Learned estimates of DFT results for real and hypothetical materials (not simulated directly).

According to ML-HSE06, Ca₂Sr₂La₂Cu₆O₁₃ (Fmm2) has an estimated Eg of 2.39 eV.